Formula  Functional  Remark  Ideal work of separation with unrelaxed surfaces [J m-2]
Ti3Cd/HfO2 gate stack  ML-DFT (r2SCAN)  a learned potential made the glass  2.94
In3Ru/Al2O3 gate stack  ML-DFT (r2SCAN)  a learned potential made the glass  0.44
Os3Nb/ZrO2 gate stack  ML-DFT (r2SCAN)  a learned potential made the glass  2.98
Re3Ir/SiO2 gate stack  ML-DFT (r2SCAN)  a learned potential made the glass  1.06